Surrogate-model predictions

Formula  Theory  Remark  Result
nickel(001)/beryllium aluminate (101) (olivine type) interface  estimated r2SCAN+rVV10  this method failed a lab check: a work of adhesion's change between two substrates  work of separation (WoS) 1.58 J m-2
Pm(0001) with a titanium disilicide (021) [Cmcm] overlayer  estimated r2SCAN+rVV10  -  work of interfacial separation 2.81 J m-2
cobalt aluminide (111) with a palladium monogermanide (011) overlayer  estimated r2SCAN+rVV10  -  work of interfacial separation 3.79 J m-2
TmAu(110) with a NbGa3(101) overlayer  estimated r2SCAN+rVV10  -  work of interfacial separation 2.59 J m-2